{"compound": "DyCsGeS4", "space_group": "P212121", "method": "ML-r²SCAN and r²SCAN+rVV10", "static εr": 9.1}